Formula & Functional & Interface dipole (ID) [eV] \\
\hline
Na$_2$Se(111) [Fm-3m]/TeO$_2$(100) [P4$_1$2$_1$2] interface & ML-r2SCAN+rVV10 & -0.7 \\
Ni$_3$C(01-12) [R-3c]/LiH(100) [Fm-3m] interface, fit 2 & ML-r2SCAN+rVV10 & 2.2 \\
CdS(111)A [F-43m]/HfS$_2$(0001) [P-3m1] interface & ML-r2SCAN+rVV10 & 0.1 \\
Ag$_2$BaGeS$_4$(001) [I-42m]/BaO$_2$(001) [I4/mmm] interface & ML-r2SCAN+rVV10 & 0.6 \\
MoS$_2$(0001) [R3m]/Cu$_2$CaGeTe$_4$(103) [I-42m] interface & ML-r2SCAN+rVV10 & 0.1 \\
ErSb(100) [Fm-3m]/HfS$_2$(0001) [P-3m1] interface & ML-r2SCAN+rVV10 & -1.0 \\
Sr$_3$Ti$_2$O$_7$(001) [I4/mmm]/MgGeAs$_2$(100) [I-42d] interface & ML-r2SCAN+rVV10 & -3.0 \\
SrTiO$_3$(100) [Pm-3m]/LaCuO$_2$(01-12) [R-3m] interface & ML-r2SCAN+rVV10 & 1.1 \\
Ag(111) [Fm-3m]/Au$_2$O$_3$(110) [Fdd2] interface & ML-r2SCAN+rVV10 & -1.9 \\
I4/m Nb5Se4(110) on C2/m MgMoO4(110) & ML-r2SCAN+rVV10 & 0.2 \\
Ta$_2$Ni(101) [I4/mcm]/Ba$_3$P$_4$(010) [Fdd2] interface & ML-r2SCAN+rVV10 & 1.6 \\
MnO$_2$(110) [P4$_2$/mnm]/CaCN$_2$(01-12) [R-3m] interface & ML-r2SCAN+rVV10 & 2.2 \\
F-43m ZnTe(110) on Pmn21 Te2SO7(110) & ML-r2SCAN+rVV10 & -0.2 \\
YMg(110) [Pm-3m]/BiPO$_4$(10-10) [P3$_1$21] interface & ML-r2SCAN+rVV10 & -1.4 \\
Li(110) [Im-3m]/ZnSb(100) [Pbca] interface & ML-r2SCAN+rVV10 & -1.2 \\
Pnma GeSe(100) on P-31m Li2ZrF6(10-11) & ML-r2SCAN+rVV10 & 0.0 \\